# Estimates from a network trained on simulations for known or invented materials (not simulated directly)

Within ML-DFT-r2SCAN, Na<sub>2</sub>Tl<sub>4</sub>Pb<sub>3</sub> (C2/m, No. 12) is found to have a plasma frequency of 4.21 eV. Within ML-DFT-r2SCAN, SrFe2Cu4Ge3 (Amm2) is found to have a plasma frequency of 2.41 eV. Within ML-r²SCAN+rVV10, La<sub>2</sub>In<sub>3</sub>SnTe<sub>6</sub> (C2/m, No. 12) is found to have a plasma frequency of 1.87 eV. IrFe<sub>13</sub>Ga<sub>17</sub>P (C2/m, No. 12) was studied in ML-DFT-r2SCAN, where its plasma frequency equals 2.09 eV. LaYZr<sub>8</sub>N<sub>10</sub> (R3m, No. 160) was studied in ML-DFT-r2SCAN, where its plasma frequency equals 5.70 eV. Zr<sub>3</sub>BeB<sub>5</sub> (Amm2, No. 38) was studied in ML-DFT-r2SCAN, where its plasma frequency equals 4.57 eV. Within ML-r²SCAN+rVV10, In<sub>18</sub>As<sub>15</sub>S<sub>4</sub> (R3, No. 146) is found to have a plasma frequency of 1.80 eV. ZnLa (P63/mmc) was studied in ML-DFT-r2SCAN, where its plasma frequency equals 3.54 eV. Within ML-DFT-r2SCAN, Lu<sub>3</sub>GaTe<sub>2</sub> (Immm, No. 71) is found to have a plasma energy in r2SCAN of 2.57 eV. Pd6SnMn (P4/mmm) was studied in ML-DFT-r2SCAN, where its plasma frequency equals 4.47 eV. Y3MgAg8 (R3m) was studied in ML-DFT-r2SCAN, where its plasma frequency equals 3.64 eV. Within ML-DFT-r2SCAN, SrAg5Ge2 (Immm) is found to have a plasma energy in r2SCAN of 4.76 eV. Within ML-r²SCAN+rVV10, PoO<sub>4</sub> (P4/mcc, No. 124) is found to have a plasma frequency of 2.00 eV. Within ML-DFT-r2SCAN, VAg<sub>6</sub>Sb<sub>2</sub> (P4/mmm, No. 123) is found to have a plasma frequency of 3.64 eV. LiCa2Tb5Au11 (Pmc21) was studied in ML-DFT-r2SCAN, where its plasma frequency equals 3.25 eV. Within ML-r²SCAN+rVV10, La<sub>4</sub>Ni<sub>3</sub>Ag<sub>2</sub>Rh (Amm2, No. 38) is found to have a plasma frequency of 3.03 eV.